Neural-network predictions for materials that may not exist (not calculations).

ML-r2SCAN+rVV10 with HSE06 band edges predicts that a native tellurium interstitial in Ag1 Sc1 Te2 (space group C2/m) (in the growth that favours it most) (remark: further charges may be stable) has a formation energy with the Fermi level at midgap of 1.90 eV.